BaAl2(P2O7)2 (space group P-1), aluminum-site silicon, at the chemical potential limit most favorable to the defect by ML-r2SCAN with HSE06 band edges (remark: further charges may be stable) => ΔH_f (E_F = E_VBM + E_g/2) 1.1 eV
bilayer NaVCl6 by ML-r2SCAN+rVV10 (remark: this method failed a lab check) => separation energy per unit area 0.24 J m-2
Er2O2Te (space group I4/mmm), oxygen-on-tellurium antisite, at the chemical potential limit most favorable to the defect by ML-r2SCAN with HSE06 band edges (remark: further charges may be stable) => ΔH_f (E_F = E_VBM + E_g/2) 1.6 eV
amorphous Si84Y16 oxynitride with 30% N by ML-r2SCAN+rVV10 (remark: a learned potential made the glass) => gravimetric density 3.1 g/cm^3
W42Cu30Zr28 metallic glass by ML-r2SCAN (remark: a learned potential made the glass) => ΔE_form 0.2 eV atom⁻¹
Mg2ZnS3 (space group Cc) by ML-r2SCAN+rVV10 => Tr(κ_L)/3 of the isotopically pure material at 300 K (BTE, r2SCAN functional) 13 W/m-K
InxGa1−xN (x = 0.125)/InxGa1−xN (x = 0.1875) interface, strained to GaN (0001) by ML-HSE06 + SOC (remark: this method failed a lab check) => conduction-band edge of the second layer above that of the first layer -0.2 eV
a-La2O3-Ga2O3-SiO2-WO3 (31.4 mol% Ga2O3, 19.8 mol% SiO2 and 14.9 mol% WO3, balance La2O3) by ML-r2SCAN with HSE06's shift (remark: a learned potential made the glass; this method failed a lab check) => estimated Tauc bandgap E_g 4.6 eV
a-As0.8Sb0.2 by an ML model of a learned potential => specific mass 5.1 g/cm^3
Sr2Dy3Mg8B6Ru3 (space group I4/mmm) by ML-r2SCAN => elastic shear modulus 38 GPa
ZnMnP2O7 (space group P-1) by ML-r2SCAN+U (remark: without LO-TO splitting) => ω_max(Γ) 1183 cm⁻¹
LaSeF (space group P4/nmm), (101) surface plane, from the bulk band edges by ML-HSE06 => ionization energy 6.0 eV
K2Cu2ZrTe4 (space group C222), (010) surface plane by ML-r2SCAN+rVV10 => ionization energy 2.5 eV
LiBa4GaSb4 (space group P21) by ML-r2SCAN, quasi-harmonic to first order => α_V/3 at 300 K (r2SCAN) 16 ×10⁻⁶ K⁻¹
bilayer Sb2AsS2 by ML-r2SCAN+rVV10 (remark: this method failed a lab check) => separation energy per unit area 0.39 J m-2
a-Se31Sb24Ge23Lu22 by ML-r2SCAN (remark: a learned potential made the glass) => static dielectric constant 25
Ge3I4Br2 (space group C2/m), Te on I's site by an ML model of the study of a defect (r2SCAN+rVV10, against HSE06's band edges, with one trapped carrier's self-interaction removed) (remark: further charges may be stable) => E_form (mid-gap Fermi level, growth conditions favoring the defect) 0.0 eV
LuSbO4 (space group Cmcm) by ML-r2SCAN => ε_∞ 3.8
C6H14O2S2 (space group P-1), (010) surface plane by ML-r2SCAN+rVV10 => surface energy 0.1 J m-2
HfSi3W8O24 (space group P1) by ML-r2SCAN => estimated bandgap 1.0 eV
Co83Al17 metallic glass by ML-r2SCAN (remark: a learned potential made the glass; the modulus is about 15% above a fully relaxed glass's) => E 155 GPa
Y4AsPSe2 (space group P2/m) by ML-r2SCAN => estimated bandgap 0.0 eV
DyNiSi (space group Pnma) by ML-r2SCAN => intrinsic resistivity at 300 K 46 μΩ cm
SrCoGe2 (space group P63mc), (10-10) surface by ML-r2SCAN => WF 2.8 eV
Cu8Ni12Ir3Pt4 (space group I4mm), (001) surface by an ML model of the study of adsorption in HSE06+D4 (starting from r2SCAN's structures) => CO adsorption energy (HSE06+D4) -1.6 eV
Pm-3m YB6(110) on R-3c Ga2O3(0001) by ML-r2SCAN+rVV10 with HSE06 band edges (remark: this method failed a lab check) => Φ_Bn 0.6 eV
W5Se4 (space group I4/m), neutral tungsten vacancy, μ_W at the W-rich limit by ML-r2SCAN => energy of formation 0.8 eV
a-Al2O3-HfO2 (42.5 mol% HfO2, balance Al2O3) by ML-r2SCAN (remark: a learned potential made the glass) => static dielectric constant 11
RbBaYWO6 (space group P42/mmc), tungsten vacancy diffusion, ion charge: 2, path: the easiest by ML-r2SCAN on a learned potential's paths => migration energy 3.2 eV
NaSbO3/KTaO3 interface, strained to Y0.5Bi0.5Ga0.25Lu0.75O3 (001) by an ML model of a dielectric-dependent hybrid + SOC (remark: this method failed a lab check) => conduction-band edge of the second layer above that of the first layer 1.3 eV
Ti(F) alloy at 800 K by ML-r2SCAN => ΔG_seg (bulk → GB) -0.2 eV
Sn (space group Fd-3m), dilute Ru solute by ML-r2SCAN => heat of solution ΔH_sol from the pure element 2.1 eV